ML-r²SCAN predicts that Re3B/CdS(0001) has an interface energy E_int of 1.7 J m-2.
ML-r²SCAN predicts that ZrC on Ga2AsSb(001) has an interface energy E_int of 0.5 J m-2.
ML-r²SCAN predicts that Pd5B2/β-Ga2O3(-201) has an interface energy E_int of 1.2 J m-2.
ML-r²SCAN predicts that HfH2/ZnSe(001) has an interface energy E_int of 0.3 J m-2.
ML-r²SCAN predicts that Sn/CdZnTe2(110) has an interface energy E_int of 0.4 J m-2.
ML-r²SCAN gives Ca2N/ZnO(0001) an interface energy E_int of -2.4 J m-2.
ML-r²SCAN predicts that Sc2Sb/Ge(001) has an interface energy E_int of -0.3 J m-2.
ML-r²SCAN gives HfGa2/GaAs(110) an interface energy E_int of 0.9 J m-2.
ML-r²SCAN gives Gd/AlGaN2(10-10) an interface energy E_int of -2.1 J m-2.
ML-r²SCAN gives Nb3Ir/AlGaN2(10-10) an interface energy E_int of 1.5 J m-2.
ML-r²SCAN gives TaPt2 on ZnS(001) an interface energy E_int of 1.5 J m-2.
ML-r²SCAN gives Ni5Ga3/AlN(10-10) an interface energy E_int of 2.1 J m-2.
ML-r²SCAN gives TiSe/InAlAs2(110) an interface energy E_int of 0.7 J m-2.
ML-r²SCAN gives TaV2/InP(001) an interface energy E_int of -0.4 J m-2.
ML-r²SCAN gives Ca5Si3/InGaAs2(110) an interface energy E_int of -0.7 J m-2.
ML-r²SCAN gives RhPb/Ga2AsSb(001) an interface energy E_int of 0.3 J m-2.
ML-r²SCAN predicts that TiC on β-Ga2O3(-201) has an interface energy E_int of -2.1 J m-2.
ML-r²SCAN predicts that Hf5Sn3/F-terminated diamond(001) has an interface energy E_int of -2.5 J m-2.
ML-r²SCAN predicts that TiIr/Si(111) has an interface energy E_int of 0.2 J m-2.
ML-r²SCAN gives Nb/InAs(001) an interface energy E_int of -0.1 J m-2.
ML-r²SCAN gives Pd5In3/InGaAs2(110) an interface energy E_int of 0.7 J m-2.
ML-r²SCAN gives VNi3/O-terminated diamond(001) an interface energy E_int of -2.4 J m-2.
ML-r²SCAN predicts that RuO2/N-terminated diamond(001) has an interface energy E_int of 1.9 J m-2.
ML-r²SCAN gives YZn on InAlP2(001) an interface energy E_int of -1.4 J m-2.
ML-r²SCAN predicts that Pd2Si/4H-SiC(0001) has an interface energy E_int of 1.9 J m-2.
ML-r²SCAN gives IrSn/β-Ga2O3(001) an interface energy E_int of 1.3 J m-2.
ML-r²SCAN gives Rh2Ge/β-Ga2O3(001) an interface energy E_int of 1.7 J m-2.
ML-r²SCAN predicts that MoN on Si(111) has an interface energy E_int of -3.1 J m-2.
ML-r²SCAN predicts that LaCu2/3C-SiC(001) has an interface energy E_int of 1.3 J m-2.
ML-r²SCAN predicts that ZrAs on 3C-SiC(001) has an interface energy E_int of 2.1 J m-2.
ML-r²SCAN gives HfGe2/ZnSe(110) an interface energy E_int of 0.2 J m-2.
ML-r²SCAN gives NbSn2/ZnS(110) an interface energy E_int of 0.9 J m-2.